Surrogate-model predictions:

- Ba-Au compound Ba₃Au₂ (R3̄): ML-r2SCAN estimated band gap 0.00 eV